melt-quenched amorphous Ta2O5-TiO2-GeO2 (molar ratio 42.9:48.6:8.6); ML-r2SCAN+rVV10 (remark: a learned potential made the glass); Young's modulus 96 GPa
melt-quenched amorphous In2O3-Y2O3-WO3-SrO (molar ratio 44.1:13.4:23.6:18.9); ML-r2SCAN+rVV10 (remark: a learned potential made the glass); Young's modulus 88 GPa
melt-quenched amorphous Si44B40Lu16; ML-r2SCAN (remark: a learned potential made the glass; the modulus is about 15% above a fully relaxed glass's); Young's modulus 120 GPa
melt-quenched amorphous Ge55Cr27Te18; ML-r2SCAN+rVV10 (remark: a learned potential made the glass); Young's modulus 60 GPa
melt-quenched amorphous Y2O3-ZrO2-TiO2 (molar ratio 25:41.2:33.8); ML-r2SCAN+rVV10 (remark: a learned potential made the glass); Young's modulus 125 GPa
amorphous Ta57H43 at 1.716 g/cm³; ML-r2SCAN+rVV10 (remark: a learned potential made the glass); Young's modulus 139 GPa
a-Y89C11 (mass density 2.435 g cm⁻³); ML-r2SCAN+rVV10 (remark: a learned potential made the glass); Young's modulus 53 GPa
melt-quenched amorphous Hf0.61Mg0.28Ti0.11O1.41N0.21; ML-r2SCAN+rVV10 (remark: a learned potential made the glass); Young's modulus 145 GPa
melt-quenched amorphous Se61Ti26Ge13; ML-r2SCAN+rVV10 (remark: a learned potential made the glass); Young's modulus 34.2 GPa
amorphous Cu53Zr47; ML-r2SCAN (remark: a learned potential made the glass; the modulus is about 15% above a fully relaxed glass's); Young's modulus 80 GPa
melt-quenched amorphous Al0.81Si0.19O0.64N0.64; ML-r2SCAN+rVV10 (remark: a learned potential made the glass); Young's modulus 198 GPa
melt-quenched amorphous ZnO-Ga2O3-ZrO2-In2O3 (molar ratio 54.9:13.4:23.2:8.5); ML-r2SCAN+rVV10 (remark: a learned potential made the glass); Young's modulus 105 GPa
melt-quenched amorphous Se35Te24Zr21S20; ML-r2SCAN+rVV10 (remark: a learned potential made the glass); Young's modulus 27.1 GPa
melt-quenched amorphous Te69As31; ML-r2SCAN+rVV10 (remark: a learned potential made the glass); Young's modulus 19.0 GPa
a-Ta78B22; ML-r2SCAN (remark: a learned potential made the glass; the modulus is about 15% above a fully relaxed glass's); Young's modulus 194 GPa
amorphous Ag26Ge22Te39Se13; ML-r2SCAN+rVV10 (remark: a learned potential made the glass); Young's modulus 32.6 GPa
amorphous Si44Se38Zr18; ML-r2SCAN+rVV10 (remark: a learned potential made the glass); Young's modulus 52.0 GPa
melt-quenched amorphous Pb44Te36Ga20; ML-r2SCAN+rVV10 (remark: a learned potential made the glass); Young's modulus 28.3 GPa
melt-quenched amorphous In2O3-ZnO-TiO2 (molar ratio 39.9:46.2:14); ML-r2SCAN+rVV10 (remark: a learned potential made the glass); Young's modulus 105 GPa
melt-quenched amorphous GeO2/TeO2-doped HfO2 (8 mol% GeO2 and 3 mol% TeO2); ML-r2SCAN+rVV10 (remark: a learned potential made the glass); Young's modulus 140 GPa
melt-quenched amorphous Zr45Se33Hf18S4; ML-r2SCAN+rVV10 (remark: a learned potential made the glass); Young's modulus 94 GPa
a-SiMgBOxNy (Si:Mg:B = 79:14:7, O:N = 77:23); ML-r2SCAN+rVV10 (remark: a learned potential made the glass); Young's modulus 100 GPa
melt-quenched amorphous Te60Se23Ge9S8; ML-r2SCAN+rVV10 (remark: a learned potential made the glass); Young's modulus 17.7 GPa
melt-quenched amorphous S90Te7Ge3; ML-r2SCAN+rVV10 (remark: a learned potential made the glass); Young's modulus 10.7 GPa